Estimated by a model fitted to DFT

- Pm-3m SrHg(110) on Fddd InOF(100): estimated r2SCAN+rVV10 (remark: this method failed a lab check: work of separation) work of separation (WoS) 2.7 J/m^2
- YPt$_3$(100) covered by TiAlN$_2$(001) [rock salt (100)]: estimated r2SCAN+rVV10 work of separation (WoS) 3.94 J/m^2